Properties predicted by machine learning.

We ran ML-r2SCAN shifted to the HSE06 gap on pyrochlore Dy2Ge2O7 and found that its Abbe coefficient is 52.6.

When C11H18N2O2 (P-1) is calculated with ML-r2SCAN+rVV10 shifted to the HSE06 gap, the Abbe coefficient is 47.0.